ML-r²SCAN+rVV10 gives K7LuGa10O20 (R-3m) an estimated band gap E_g of 3.37 eV.